Estimates, from a fitted model

Columns: ML-estimated thermionic work function [electron volts]; ML-estimated linear thermal expansion coefficient [10⁻⁶/K]; ML-estimated highest phonon frequency [cm⁻¹]
Zn0.6Ru0.4S1.97: 5.25, 10, 460
N0.5K0.5: 2.23, 35, 1409
Li4Si60: 4.66, 5.9, 543
Sr3BaO: 2.62, 23, 166
MnSe9: 4.81, 27, 276
EuSb2Te4: 4.75, 18, 160
Ce2C: 1.88, 8.0, 361
Ba0.83Cl0.1395I0.0155S2: 4.18, 18, 496
Tl0.99Ga0.01: 3.85, 31, 93.2
Fe0.95Co0.05: 4.57, 12, 314
Mn0.2Co0.8S0.89: 4.88, 12, 386
La0.1Ca0.9B6: 2.83, 4.8, 1289
CrAgTe0.2S1.8: 5.14, 10, 374
Al4Si21Te24 (R-3): 4.90, 14, 495
Y3Ge6N11: 5.04, 4.8, 907
YC3: 4.37, 10, 2057
SbAlSe3: 5.37, 14, 381
CoK2Ge2: 2.04, 27, 361
O3PPb: 4.77, 16, 1089
Sc2N: 2.96, 9, 487
Ti0.75Zr0.25C: 4.24, 8, 660
Sr2SiTe2Se2: 4.61, 17, 419
PbBi0.2Sb1.8Te4: 5.05, 18, 153
Sn4Lu: 4.16, 17, 159